Machine-learning estimates for known or invented materials:

CuSnS in No. 160 was studied in ML-HSE06, where its estimated E<sub>gap</sub> equals 0.00 eV.